# Neural-network predictions for possibly hypothetical materials (not first-principles results)

According to ML-HSE06 + spin-orbit coupling, GaP/Ga0.25In0.75As on a (001) In0.625Ga0.375P substrate (remark: this method failed a lab check) has a conduction band offset of In0.75Ga0.25As with respect to GaP of -0.55 eV.
According to ML-r²SCAN+rVV10, GaSiSe3 (P-31m, trigonal) has a formation energy from the elements of -0.51 eV/atom.